Output of a DFT surrogate:

| Crystal | Method | Remark | Density [g/cm^3] |
|---|---|---|---|
| a-Pb0.77Al0.15Ti0.08O1.155 | ML-r2SCAN+rVV10 | a learned potential made the glass | 7.39 |
| amorphous Ta51Zn31Hf18 oxide | ML-r2SCAN+rVV10 | a learned potential made the glass | 7.75 |
| a-Al0.76Ba0.24O1.38 | ML-r2SCAN+rVV10 | a learned potential made the glass | 3.72 |
| a-Fe0.34W0.2Si0.22N0.24 | ML-DFT (r2SCAN) | a learned potential made the glass | 9.22 |
| a-In0.04Ge0.18As0.21S0.57 | ML-r2SCAN+rVV10 | a learned potential made the glass | 3.21 |
| amorphous Si49Al32Y19 oxynitride with 19% N | ML-r2SCAN+rVV10 | a learned potential made the glass | 3.31 |
| a-Al0.49Zr0.38Ta0.13O1.82 | ML-r2SCAN+rVV10 | a learned potential made the glass | 5.01 |
| a-HfPOxNy (Hf:P = 51:49, O:N = 54:46) | ML-r2SCAN+rVV10 | a learned potential made the glass | 6.44 |